rhombohedral BaIr<sub>2</sub>Cu [R3m] was studied in ML-r2SCAN, where its bare plasma frequency ω<sub>pl</sub> equals 3.99 eV.

Within ML-r2SCAN, orthorhombic MgIr<sub>2</sub>Si [Cmcm] is found to have a bare plasma frequency ω<sub>pl</sub> of 4.62 eV.